A fitted model's guesses for real and hypothetical materials (not simulated directly):

According to ML-r²SCAN, RhIrAg [P4/nmm] has a lowest principal unscreened plasma frequency of 4.93 eV.
At the ML-r²SCAN level, Ir4La3Sn2 [P2/m] shows a lowest principal unscreened plasma frequency of 2.13 eV.
According to ML-r²SCAN, Ag5Mg3P [P63/mcm] has a lowest principal unscreened plasma frequency of 4.34 eV.
At the ML-r²SCAN level, IrPb2Pd2 [Cmmm] shows a lowest principal unscreened plasma frequency of 3.93 eV.
According to ML-r²SCAN, ordered Ba0.5Ca2.5Ga2 [P4/mmm] has a lowest principal unscreened plasma frequency of 3.17 eV.
At the ML-r²SCAN level, Ti3Ga15Co2Au12 [Pmm2] shows a lowest principal unscreened plasma frequency of 1.84 eV.
At the ML-r²SCAN level, ordered CaAg2In0.5Al1.5 [P-4m2] shows a lowest principal unscreened plasma frequency of 4.74 eV.
According to ML-r²SCAN, YIrCuGe2 [I-4m2] has a lowest principal unscreened plasma frequency of 4.02 eV.
At the ML-r²SCAN level, C2NOZr4 [P2/m] shows a lowest principal unscreened plasma frequency of 4.50 eV.
At the ML-r²SCAN level, LiP2Rh2 [I4/mmm] shows a lowest principal unscreened plasma frequency of 3.19 eV.
According to ML-r²SCAN, CaYPtZn [Amm2] has a lowest principal unscreened plasma frequency of 3.03 eV.
According to ML-r²SCAN, Al2LaPtZn [P4/nmm] has a lowest principal unscreened plasma frequency of 3.18 eV.
At the ML-r²SCAN level, Pt2RhZn9 [I4mm] shows a lowest principal unscreened plasma frequency of 5.25 eV.
According to ML-r²SCAN, Ce2Co3Si [R-3m] has a lowest principal unscreened plasma frequency of 2.91 eV.
At the ML-r²SCAN level, AuS5Y6 [C2/m] shows a lowest principal unscreened plasma frequency of 2.35 eV.
At the ML-r²SCAN level, AsPtZn [P63/mmc] shows a lowest principal unscreened plasma frequency of 5.06 eV.
At the ML-r²SCAN level, Cu9YZr2 [P4/mmm] shows a lowest principal unscreened plasma frequency of 3.11 eV.
At the ML-r²SCAN level, C2Ge5La6Sb4Si4 [P-4m2] shows a lowest principal unscreened plasma frequency of 1.30 eV.
At the ML-r²SCAN level, Ca2Ga2In5LaZn9 [Cmmm] shows a lowest principal unscreened plasma frequency of 3.66 eV.
At the ML-r²SCAN level, Ba2Pd6Ag3 [P-62m] shows a lowest principal unscreened plasma frequency of 2.83 eV.
At the ML-r²SCAN level, Cu4FeIn4 [I4/mmm] shows a lowest principal unscreened plasma frequency of 5.28 eV.
At the ML-r²SCAN level, AsCu6Sn [P-6m2] shows a lowest principal unscreened plasma frequency of 5.39 eV.
According to ML-r²SCAN, Ir6Mg2Sc [P6/mmm] has a lowest principal unscreened plasma frequency of 3.27 eV.
At the ML-r²SCAN level, CdSn2Se4 [P2/m] shows a lowest principal unscreened plasma frequency of 2.27 eV.